formula & symmetry & case & method & remark & result \\
\hline
ErMn2Cr2InO8 & Imma & V_{O}[0], under oxygen-rich conditions & ML-r²SCAN+U & - & ΔEf 4.74 eV \\
melt-quenched amorphous LaZrHfOx (La:Zr:Hf = 56:25:19) & - & - & ML-r²SCAN+rVV10 & a learned potential made the glass & per-atom formation energy -3.74 eV per atom \\
hexagonal La(0001) on a tetragonal SnO2(101) substrate, lattice match 4 & - & - & ML-r²SCAN+rVV10 with HSE06 band edges & this method failed a lab check & barrier height ΦBn -0.53 eV \\
melt-quenched amorphous zirconium barium oxide (Ba/(Zr+Ba) = 0.12) & - & - & ML-r²SCAN+rVV10 & a learned potential made the glass & per-atom formation energy -3.63 eV per atom \\
MgZr2S5 & C2/m & - & ML-DFT (r2SCAN) & - & predicted bandgap energy 1.29 eV \\
TlHgAsS3 & Cmce & - & ML-r²SCAN+rVV10 & - & electron band mass 0.51 mₑ \\
Ti4Ir5Cu(210) slab & I-4 & - & ML-DFT (r2SCAN) & - & workfunction 4.38 eV \\
Rh host with Cu solute at T = 600 K & - & - & ML-DFT (r2SCAN) & - & grain-boundary segregation free energy ΔG_seg -0.24 eV \\